Output of a DFT surrogate for possibly hypothetical materials (not simulated directly)

orthorhombic GeSe(100)/orthorhombic Cu3Sn(021) junction / ML-r2SCAN+rVV10 (remark: this method failed a lab check) / work per unit area to separate the interface into two free surfaces: 0.80 J m⁻²